Estimated by a model fitted to DFT

Pnma CaTiO3(010) on Pnma YScO3(001) was studied in ML-estimated r2SCAN+rVV10, where its ideal work of separation (W_sep) equals 1.6 J/m².

Within ML-estimated r2SCAN+rVV10, the cubic LaRu₂ (111)/cubic Li₃Sb (111) interface (remark: this method failed a lab check: work of separation) is found to have an ideal work of separation (W_sep) of 1.6 J/m².